Estimates, from a fitted model

Columns: ML-estimated bandgap [eV]; ML-estimated total thermal conductivity [W/(cm K)]; ML-estimated modulus of compression [GPa]; ML-estimated modulus of rigidity [GPa]
Ho0.05Y0.95O0.7H1.6 is 2.89, 0.0296, 90, 55
Mg3Nb2Co0.25Mn0.75O9 (P-3c1) is 2.74, 0.0282, 160, 76
Bi0.4Cr0.6OCl is 2.04, 0.0231, 41, 27.6
Fe1.8Co0.2O3 is 2.05, 0.084, 210, 74
Ga0.99In0.01P is 2.26, 0.52, 90, 54
Ca0.04Sr0.96Li4B2O6 is 6.62, 0.0233, 64, 37.3
Ni3O4Cr (I-42m) is 2.73, 0.104, 180, 83
Y2Mo0.3W0.7O6 is 3.43, 0.0297, 140, 62
LiCdSb is 0.62, 0.0312, 41, 24.2
Ag8Al2IrO14 (C2/m) is 0.72, 0.0270, 120, 37.5
Mg2LaAsSi3O12 is 6.02, 0.0253, 130, 65
ZnIn2SiAs4 is 1.15, 0.053, 68, 35.4
K3SeBr is 2.99, 0.0152, 16, 8.6
Pt0.5Sn0.5O2 (P2_1/c) is 2.18, 0.290, 240, 97
KHoTe2 is 2.36, 0.0194, 30, 18.8
Bi1.94Nb0.06SI2O11 is 3.63, 0.0090, 45, 20.9
Al0.99In0.01As is 2.21, 0.441, 74, 42.2
Al0.019Hf0.981O2 (P4_2/mnm) is 6.04, 0.134, 220, 113
BaPr2Zn3O9 is 3.24, 0.0204, 130, 58
InP0.54Sb0.46 is 0.58, 0.068, 59, 27.3
Y2Se3 is 2.22, 0.0259, 55, 25.8
Bi2O0.8Se2.2 is 0.56, 0.0090, 58, 23.8
SrDyAgS3 is 2.62, 0.0120, 60, 31.5
V0.4Ti1.6AgF7 is 2.61, 0.0111, 38, 19.0